Estimates, from a fitted model

For each compound: ML-estimated bulk modulus B [GPa]; ML-estimated melting temperature T_m [K]; ML-estimated characteristic Debye temperature [K]; ML-estimated formation enthalpy [eV/atom]; ML-estimated average atomic volume [Å³]
PrB 68, 1700, 290, -0.41, 19.41
Mn0.98Mg0.009Sr0.001Ca0.01CO3 111, 1300, 530, -1.9, 10.36
IrIn8O8 137, 1600, 330, -1.6, 15.57
Al2Nb3C 195, 2200, 450, -0.56, 14.75
FeSi8 123, 1200, 650, -0.11, 14.94
LaO2 (space group Fm-3m) 152, 2500, 420, -3.2, 14.95
KCoCl4 15.8, 600, 180, -1.4, 26.2
NaAl0.86Fe0.14Si2O6 133, 1600, 730, -3.1, 10.26
H2O5SeZn 49.8, 730, 360, -1.2, 10.56
Ca2TbSbO6 147, 2400, 500, -3.0, 13.19
Ho4PtIn5 80, 1700, 230, -0.77, 23.9
Mg0.3Cd0.7 46.7, 700, 220, -0.07, 21.3
Gd0.04Tb0.96 40.6, 1500, 170, -0.07, 31.9
Sr6La2Zn3Sb8 42.4, 1500, 220, -1.0, 31.3
BH2 7.0, 230, 310, 0.00, 9.76
Ag2Ru6O13 199, 1500, 400, -1.0, 11.12
SrTl13O18 (space group P1) 119, 1200, 230, -0.9, 15.16
Ti2AlCu 116, 1500, 460, -0.31, 15.46
Zn2.6Si0.4O4 140, 1700, 430, -2.0, 11.81
SeF3 11.3, 310, 180, -1.7, 16.01
In0.539Nb3Te3.93O0.07 (space group P63/m) 73, 1600, 220, -0.55, 24.8
Ca2TbRuS6 69, 1500, 310, -1.7, 20.6
Tl2PtS2 39.3, 970, 140, -0.39, 23.6
Cs2Cd5TeS5 31.5, 1300, 170, -0.9, 29.4
GdO2 160, 2400, 400, -3.3, 13.23
SrCdIrO4 150, 1600, 340, -1.7, 13.36
Nb2CoMg 136, 1400, 330, -0.04, 16.71
GaBMo 223, 1800, 560, -0.36, 11.91
Fe0.25Zn0.75F2 (space group Pnma) 99, 1200, 410, -2.6, 11.80
Zr6.22Hg0.0365Mn0.6935Te2.05 108, 1900, 280, -0.64, 21.6
Fe2Os2O7 251, 1700, 480, -1.3, 10.44
K3Sc2Br3F18 18.2, 570, 210, -2.4, 16.55